Output of a DFT surrogate (not simulated directly):

Calculations on the junction between In0.0625Ga0.9375As and Zn0.9375Mg0.0625Se, (001) orientation, at the in-plane lattice constant of GaSb with ML-HSE06 + SOC (remark: this method failed a lab check) yield an electron barrier from the first layer into the second of 0.55 eV.
With ML-DD-RSH-CAM, we obtain for Ti on Y's site in GdYO2S in P3m1 (remark: further charges may be stable) a transition level above valence band (0/-1) of 3.78 eV.
With ML-r2SCAN+rVV10, we obtain for K4Ga3BiTe5 in No. 1 a shear modulus of 10.0 GPa.
Calculations on Fe(110) on In2O3(11−20) (corundum structure) with ML-r2SCAN+rVV10 with HSE06 band edges yield an electron barrier of -0.68 eV.
With ML-MS2, we obtain for Li5Ba2Rh5 in Pmmm a formation energy of -0.09 eV per atom.
With ML-HSE06, we obtain for La3TbO6 in No. 148 a static dielectric constant of 16.0.
With ML-r2SCAN, we obtain for melt-quenched amorphous 66B2O3–34Ta2O5 (mol%) (remark: a learned potential made the glass) a static dielectric constant of 8.4.
Calculations on the Pd–Nb antisite pair in NbPd2 in No. 71 (charge: 0) with ML-r2SCAN yield an energy to exchange two nearby atoms of 1.34 eV.
With ML-r2SCAN with HSE06's shift, we obtain for amorphous Hf36Y34La22Si8 oxynitride with 9% N (remark: a learned potential made the glass; this method failed a lab check) an estimated Tauc gap of 4.32 eV.
Calculations on SrBe2AsP(101) in No. 107 (from the bulk band edges) with ML-HSE06 yield an ionization energy of 4.61 eV.
With ML-r2SCAN+rVV10 with HSE06 band edges, we obtain for R-3m Sb2Te2Se(0001) on Pnma MoO3(100) a valence offset (film less substrate) of 3.02 eV.
Calculations on Ba6CdZr(BO3)6 in No. 148 with ML-HSE06 yield an estimated band gap of 5.82 eV.